Output of a DFT surrogate for materials that may not exist (not first-principles results).

crystal; symmetry; system; method; remark; result
Au1 Sb1 Sr1; P63/mmc, hexagonal; -; ML-r2SCAN+rVV10; -; volume-normalized absorption cross section of a small nanosphere in water (700–1350 nm) 2.2 μm²/μm³
Co3 Fe3 Ge6 Y28; C2/m, monoclinic; -; ML-r2SCAN; -; charge-current spin polarization Pj 8 %
Al2 Be1 O9 Ta2; C2/c, monoclinic; -; ML-r2SCAN; -; polaronic binding energy of a hole 371 meV
Cd30SnSe24S8; P-43m; -; ML-r2SCAN+rVV10 and r2SCAN; -; electron polaron stabilization energy 13 meV
PbP7; P21/c; -; ML-r2SCAN + spin-orbit coupling; -; r²SCAN energy gap with spin-orbit interaction 1.0 eV
Ba3 Ce1 Se7; Imm2, orthorhombic; -; ML-r2SCAN+rVV10; -; crystallographic density Dx 5.4 g/cc
Fe1 O6 Sc1 Te1; P42nm, tetragonal; T/K = 300; ML-r2SCAN+U; -; coherence contribution to lattice thermal conductivity in percent 3
B3 Bi1 F12; P63/m, hexagonal; Sn_Bi, optimal growth conditions for forming the defect; ML-r2SCAN with HSE06 band edges; further charges may be stable; formation energy at the VBM for charge state +1 -2.6 eV
SrCu3P2; C2/m; -; ML-r2SCAN; -; reflectance at 633 nm 39 %
Y2Sc4WN8; C2/m; -; ML-DD-r2SCANH with spin-orbit coupling; -; lowest direct band-to-band transition energy minus band gap in DD-r2SCANH 0.17 eV
Ba2 Cu1 Ge2 O7; P-1, triclinic; -; ML-r2SCAN; -; ionic dielectric constant 6
B3 Cr1 Te6; C2/m, monoclinic; -; ML-r2SCAN+rVV10; -; energetic preference for ferromagnetism over the lowest-lying alternative ordering -4 meV per magnetic atom